A fitted model's guesses (not calculations):

Crystal; Symmetry; Theory; Result
orthorhombic Y2MgO4; Cmce, orthorhombic; ML-HSE06; clamped-ion dielectric permittivity ε(∞) 3.7
triclinic TlYF4; P-1, triclinic; ML-r²SCAN; isotope-pure κ_ph at T = 300 K, averaged over directions (BTE, r2SCAN) 1.0 W/(m K)
tetragonal Sr2CrF6; P4_2/mnm, tetragonal; ML-r²SCAN+U; m_e* 1.8 mₑ
orthorhombic Ta3Ru2Pt; Cmmm, orthorhombic; ML-r²SCAN; plasma frequency ω_p 5.2 eV